At the ML-r2SCAN+rVV10 with HSE06 band edges level, Fm-3m LiF(100) on F-43m ZnTe(110) shows a valence offset (film less substrate) of -4.34 eV.
At the ML-r2SCAN+rVV10 with HSE06 band edges level, the rhombohedral Bi2Te2Se(0001)/t-HfO2(100) interface shows a valence offset (film less substrate) of 1.67 eV.
At the ML-r2SCAN+rVV10 with HSE06 band edges level, the orthorhombic ZnSiN2(010)/rhombohedral MgPdF6(01-12) interface shows a valence offset (film less substrate) of 2.33 eV.
According to ML-r2SCAN+rVV10 with HSE06 band edges, the rhombohedral InF3(10-14)/cubic Ge(110) interface has a valence offset (film less substrate) of -5.74 eV.
According to ML-r2SCAN+rVV10 with HSE06 band edges, the zircon-type TbAsO4(100)/rhombohedral SbI3(0001) interface (remark: 4f levels left out) has a valence offset (film less substrate) of -2.62 eV.
According to ML-r2SCAN+rVV10 with HSE06 band edges, the monoclinic ZrO2(11-1)/orthorhombic Bi2TeO6(010) interface has a valence offset (film less substrate) of -0.17 eV.
According to ML-r2SCAN+rVV10 with HSE06 band edges, the cubic CoAl2O4(100)/chalcopyrite CuInTe2(001) interface has a valence offset (film less substrate) of -2.38 eV.
At the ML-r2SCAN+rVV10 with HSE06 band edges level, the tetragonal MgF2(110)/trigonal BaMg2As2(10-11) interface shows a valence offset (film less substrate) of -6.75 eV.
At the ML-r2SCAN+rVV10 with HSE06 band edges level, Cmcm SnSe(010) on Cmcm Sr2Ta2O7(010) shows a valence offset (film less substrate) of 3.22 eV.
According to ML-r2SCAN+rVV10 with HSE06 band edges, the cubic PbSe(100)/trigonal Se(10-10) interface has a valence offset (film less substrate) of 0.93 eV.
According to ML-r2SCAN+rVV10 with HSE06 band edges, Fm-3m Li2S(111) on Pbcm PbO(100) has a valence offset (film less substrate) of 0.46 eV.
At the ML-r2SCAN+rVV10 with HSE06 band edges level, R-3m CdCl2(0001) on I41/amd ScVO4(100) shows a valence offset (film less substrate) of -0.08 eV.
According to ML-r2SCAN+rVV10 with HSE06 band edges, the zinc-blende BN(110)/trigonal Mg3Sb2(10-11) interface has a valence offset (film less substrate) of -3.74 eV.
According to ML-r2SCAN+rVV10 with HSE06 band edges, I41/a BaAu2O4(100) on Pm-3m CsPbF3(100) has a valence offset (film less substrate) of -1.15 eV.
At the ML-r2SCAN+rVV10 with HSE06 band edges level, the rhombohedral InF3(01-12)/orthorhombic ScAlN2(100) [wurtzite (11-20)] interface shows a valence offset (film less substrate) of -4.11 eV.
According to ML-r2SCAN+rVV10 with HSE06 band edges, Pnma MoO3(100) on F-43m ScNiSb(110) has a valence offset (film less substrate) of -2.93 eV.
According to ML-r2SCAN+rVV10 with HSE06 band edges, the B1 MgO(100)/rutile-type CoF2(100) interface has a valence offset (film less substrate) of 0.38 eV.
At the ML-r2SCAN+rVV10 with HSE06 band edges level, R-3m RbLuO2(0001) on Fm-3m K2Pt(111) shows a valence offset (film less substrate) of -0.30 eV.
According to ML-r2SCAN+rVV10 with HSE06 band edges, the cubic SrCl2(111)/trigonal SiO2(10-10) interface has a valence offset (film less substrate) of 1.22 eV.
According to ML-r2SCAN+rVV10 with HSE06 band edges, Pnnm InS(010) on Fm-3m Li2S(111) has a valence offset (film less substrate) of -0.99 eV.
At the ML-r2SCAN+rVV10 with HSE06 band edges level, the orthorhombic Zn2SnO4(011) [spinel (111)]/rhombohedral TlErS2(0001) interface (remark: 4f levels left out) shows a valence offset (film less substrate) of -2.36 eV.
At the ML-r2SCAN+rVV10 with HSE06 band edges level, the B1 LiH(100)/orthorhombic BiTaO4(010) interface shows a valence offset (film less substrate) of 1.41 eV.
According to ML-r2SCAN+rVV10 with HSE06 band edges, P-3m1 MgI2(0001) on R3m InGaZnO4(11-20) has a valence offset (film less substrate) of 0.05 eV.
According to ML-r2SCAN+rVV10 with HSE06 band edges, Pnma CaTiO3(100) on P63/m Sr3GaN3(10-11) has a valence offset (film less substrate) of -2.52 eV.